Surrogate-model predictions

a Pnma BaCu2Se2 (101)/R-3m Ge4As2Te7 (0001) stack was studied in estimated r²SCAN+rVV10, where its interface separation energy equals 0.36 J/m^2. Within estimated r²SCAN+rVV10, a P42/nmc ZrO2 (001)/P63/mmc Sc2O2S (0001) stack is found to have an interface separation energy of 1.21 J/m^2.